Output of a DFT surrogate for known or invented materials (not first-principles results)

[ML-r²SCAN+rVV10 with HSE06 band edges] BaSrTi2O6 (110) [perovskite (100)] contacted by V6Si5 (110) (remark: this method failed a lab check): electron barrier = 0.2 eV
[ML-r²SCAN+rVV10 with HSE06 band edges] AlGaN2 (010) [wurtzite (10-10)] contacted by monoclinic MoO2 (010) (remark: this method failed a lab check): electron barrier = 2.3 eV
[ML-r²SCAN+rVV10 with HSE06 band edges] SrBi2Ta2O9 (100) contacted by NbAs (001) (remark: this method failed a lab check): electron barrier = 0.9 eV
[ML-r²SCAN+rVV10 with HSE06 band edges] BaI2 (001) contacted by Ti2AlN (0001) (remark: this method failed a lab check): electron barrier = 0.5 eV
[ML-r²SCAN+rVV10 with HSE06 band edges] YF3 (010) contacted by Ta (110) (remark: this method failed a lab check): electron barrier = 3.3 eV
[ML-r²SCAN+rVV10 with HSE06 band edges] P6/mmm SrPd5(0001) on R-3m GaGeTe(0001) (remark: this method failed a lab check): electron barrier = 0.5 eV
[ML-r²SCAN+rVV10 with HSE06 band edges] Fm-3m LaS(100) on P42/nmc HfO2(001) (remark: this method failed a lab check): electron barrier = 0.9 eV
[ML-r²SCAN+rVV10 with HSE06 band edges] Fm-3m DyH2(111) on P63mc GaN(11-20) (remark: this method failed a lab check; 4f levels left out): electron barrier = 0.8 eV
[ML-r²SCAN+rVV10 with HSE06 band edges] CaMg2As2 (0001) contacted by Dy (0001) (remark: this method failed a lab check; 4f levels left out): electron barrier = 0.4 eV
[ML-r²SCAN+rVV10 with HSE06 band edges] AlF3 (01-12) contacted by hexagonal NbN (10-10) (remark: this method failed a lab check): electron barrier = 4.1 eV
[ML-r²SCAN+rVV10 with HSE06 band edges] AlGaN2 (010) [wurtzite (10-10)] contacted by TaSi2 (10-11) (remark: this method failed a lab check): electron barrier = 1.7 eV
[ML-r²SCAN+rVV10 with HSE06 band edges] NdAlO3 (10-14) contacted by hexagonal C (0001) (remark: this method failed a lab check; 4f levels left out): electron barrier = 2.4 eV